RbIO4 (I41/a) was studied in ML-HSE06, where its εs equals 5.63.
Within ML-r²SCAN+U and HSE06, triclinic KNp₆O₁₈ (P1) is found to have an εs of 14.9.
Within ML-r²SCAN and r²SCAN+rVV10, rhombohedral GaGe₂AsTe₆ (R3) is found to have an εs of 34.3.
tetragonal Cd₃BeS₄ (I-42m) was studied in ML-r2SCAN, where its εs equals 9.1.
tetragonal Mg₃NiO₄ (I4/mmm) was studied in ML-r²SCAN+U and HSE06, where its εs equals 9.9.
Within ML-r²SCAN+U and HSE06, rhombohedral La₂MgMnO₆ (R-3) is found to have an εs of 25.5.
Within ML-r²SCAN+U and HSE06, orthorhombic Ta₂VO₇ (Pnna) is found to have an εs of 42.0.
rhombohedral LiNbTeO₆ (R3) was studied in ML-r2SCAN, where its εs equals 26.5.
triclinic Mn₃V₃Co₂SO₁₅ (P1) was studied in ML-r²SCAN+U and HSE06, where its εs equals 10.0.
tetragonal Mg₄As₂O (I4/mmm) was studied in ML-r²SCANh, where its εs equals 28.3.
cubic Mg₃Sc₆Se₄S₈ (Fd-3m) was studied in ML-r²SCAN and r²SCAN+rVV10, where its εs equals 13.4.
Within ML-r2SCAN, tetragonal Ba₃GeO₅ (I4/mcm) is found to have an εs of 24.6.